Approximate values: calculated results with some random noise added.

Approximate HSE06 hybrid DFT association energy (isolated defects minus complex) for neutral defects for Ga_Mg–Li_Mg in MgO (Fm-3m, no. 225): about 5.74 eV.
Checked the approximate HSE06 hybrid DFT association energy (isolated defects minus complex) for neutral defects for Si_Ga–Zn_Ga in α-GaN and got 3.8 eV.
According to approximate HSE06 hybrid DFT, the association energy (isolated defects minus complex) for neutral defects for Cu_Ga–In_Ga in ZB GaAs equals 0.0 eV.
Density functional theory with approximate HSE06 hybrid DFT puts the association energy (isolated defects minus complex) for neutral defects for Au_Si–Te_Si in diamond cubic Si (Fd-3m, no. 227) at 2.11 eV.
The approximate HSE06 hybrid DFT prediction for the association energy (isolated defects minus complex) for neutral defects of Hf on In's site next to Sn on Ga's site in InGaZnO4 (P2/m, an ordered alloy) (remark: Hf_In–Sn_Ga(+2) can rearrange into a lower defect) is about 0.32 eV.
For the association energy (isolated defects minus complex) for neutral defects for Ti_Hf–Liᵢ in monoclinic HfO₂, the approximate HSE06 hybrid DFT value is 2.65 eV.
For reference, the approximate HSE06 hybrid DFT association energy (isolated defects minus complex) for neutral defects for Al on Si's site next to As on Si's site in 4H-SiC (P63mc) is 3.00 eV.
